1. a-In₀.₀₉Ge₀.₉₁: ML-r2SCAN+rVV10 (remark: a learned potential made the glass) mass per unit volume 5.5 g/cm3
2. ZrSiS(001)/La₂SiO₅(100): ML-r2SCAN+rVV10 (remark: this method failed a lab check) ideal work of separation (W_sep) 0.5 J/m2
3. Cu5Ge4Pd5Se4 (C2), (100) surface: ML-RPBE oxygen adsorption energy calculated with the RPBE functional 1.2 eV
4. Ti₄CN₃ (310) surface (Pm3̄m, No. 221): ML-RPBE sulfur adsorption energy calculated with the RPBE functional -1.1 eV
5. Ag₁₈SiK₆Se₅O₁₈ (100) surface (P1, No. 1): ML-DFT-r2SCAN γ_surf 0.4 J/m2
6. calcium oxide (CaO₃) (Aea2, No. 41), 300 K: ML-DFT-r2SCAN lattice thermal conductivity without isotope scattering 3.1 W/m·K
7. NiSi₂(111) (fluorite structure)–Al₃Sc(111) interface: ML-r2SCAN+rVV10 (remark: this method failed a lab check) separation work 2.2 J/m2
8. KBa3ZnP3 (R-3): ML-DFT-r2SCAN predicted energy band gap 1.1 eV
9. ordered Al₀.₅In₀.₂₅Ga₀.₂₅N (Pbcm, No. 57): ML-DFT-r2SCAN (remark: without LO-TO splitting) top zone-centre optical mode 779 1/cm
10. titanium tin oxide (TiSn₄O₁₀) (P4̄2₁m, No. 113), neutral Ti vacancy, Ti-rich growth conditions: ML-DFT-r2SCAN E_form 16.0 eV
11. ordered Ge₀.₅Si₀.₅O₂ (Cmmm, No. 65), neutral O vacancy, O-rich growth conditions: ML-DFT-r2SCAN E_form 5.4 eV
12. platinum vanadium oxide (Pt₆VO₈) (Fm3̄m, No. 225): ML-r2SCAN+U rigidity modulus 43 GPa